Machine-learning estimates, not calculations

Q: What does estimated r2SCAN give for interstitial Cr, q = +2 in Al2O3 (space group R-3c) (corundum)?
A: The kinetic barrier to long-range diffusion is 3.79 eV.

Task: estimate the estimated HSE06 result for a nearest-neighbor pair of Na in place of one In atom and Li substituting for In in bixbyite In2O3.
Answer: binding energy with the Fermi level at the conduction band's bottom -1.43 eV

Task: estimate the ML-estimated HSE06 result for a nearest-neighbor pair of a H interstitial and substitutional Zn on the Y sublattice in cubic Y2O3 (space group Ia-3).
Answer: neutral-state association energy 5.02 eV

Q: What does surrogate HSE06 give for Si at a site normally held by N directly beside one Li atom in an interstitial position in beta-Si3N4 (space group P63/m)?
A: The energy gain upon Si_N(-1) + Li_i(+1) → Si_N–Li_i(0) is 1.12 eV.

Q: What does estimated HSE06 give for In on Ti's site next to Si on Sr's site in tetragonal SrTiO3 (space group I4/mcm) (remark: shallow levels aren't counted)?
A: The ε(+1/-1) above the valence band maximum is 3.06 eV.

Q: What does ML-estimated HSE06 give for a pair made of vanadium in an interstitial position and a vacancy in cubic carbon (space group Fd-3m) (remark: shallow levels aren't counted)?
A: The transition level above valence band (+2/+1) is 0.37 eV.

Q: What does ML-predicted r2SCAN give for vacancy-mediated Fe_Ga (V_Ga partner) [-3] in GaAs (space group F-43m) (zinc-blende)?
A: The activation energy for migration is 1.91 eV.

Q: What does ML-estimated r2SCAN give for As_Hf + V_Hf complex in charge state -3 in monoclinic HfO2?
A: The kinetic barrier to long-range diffusion is 3.64 eV.

Q: What does estimated DFT-HSE06 give for vanadium interstitial migration in fluorite-type CaF₂ (q=+2)?
A: The migration barrier is 2.31 eV.

Task: estimate the estimated HSE06 result for substitutional Sr on the Al sublattice next to Zn in place of one Al atom in wurtzite AlN (space group P63mc) (remark: shallow levels aren't counted).
Answer: charge transition level (+1/0) below the conduction band minimum 4.97 eV

Q: What does estimated HSE06 give for Bi on C's site next to N on C's site in 3C-SiC?
A: The reaction energy gain for Bi_C(0) + N_C(+1) + e⁻ → Bi_C–N_C(0) is 0.44 eV.

Task: estimate the ML-predicted HSE06 result for a C_Be substitution paired with Li on the Be site in alpha-BeO.
Answer: association energy for C_Be(-2) + Li_Be(-1) → C_Be–Li_Be(-3) -0.58 eV